Estimated by a model fitted to DFT

When a C–C defect pair (C<sub>Ge</sub>–C<sub>Si</sub>) in zinc-blende Si<sub>0.5</sub>Ge<sub>0.5</sub> [F-43m] (ordered arrangement of the alloy atoms) is calculated with ML-estimated DFT-HSE06 (remark: shallow levels aren't counted), the (1-/0) level relative to the valence band maximum is 0.9 eV.